A fitted model's guesses for real and hypothetical materials:

non-crystalline Ti₁₉.₅In₁₀.₁W₄O₆₆.₃ | ML-r²SCAN+rVV10 (remark: a learned potential made the glass) | Young's modulus: 103 GPa
Al(111) on WSi-ended W5Si3(110) (W5Si3 structure) | ML-r²SCAN+rVV10 (remark: this method failed a lab check) | work of separation: 3.5 J/m²
AlCd₂AgS₄ (space group I-42m, no. 121), nitrogen substituting for sulfur (NS) | ML-HSE06 (remark: further charges may be stable) | transition level above valence band (0/-1): 0.7 eV
PdSn₃ on top of In₂AsP(001) | ML-r²SCAN with HSE06 band edges (remark: this method failed a lab check) | electron barrier: 0.0 eV
InRbSi₂S₆ (space group Cm, no. 8) | ML-r²SCAN+rVV10 | hole mass: 2.4 m_e
Au₅Pt₄P (space group Cmcm, no. 63), (130) surface | ML-r2SCAN | work function: 5.3 eV
PtRh₃Y₂ (space group R-3m, no. 166), (0001) surface | ML-RPBE | adsorption energy of H by RPBE: -0.7 eV
Cd₃Zn₂Si₁₉P₈ (space group I-42d, no. 122) | ML-r2SCAN | static dielectric constant: 14